Crystal, Symmetry, System, Theory, "Estimated E_g,surf [eV]"
TlTaF6, P42/mcm, (102) surface, ML-r2SCAN, 5.4
Sr2In2SnS7, P21/m, (001) surface, ML-r2SCAN+rVV10, 1.1
Ba8Sc10O5(BO3)12, P-1, (11-1) surface, ML-r2SCAN, 3.4
(110)-oriented SrCuF4 surface, "Pmc2_1, orthorhombic", -, ML-r2SCAN, 1.1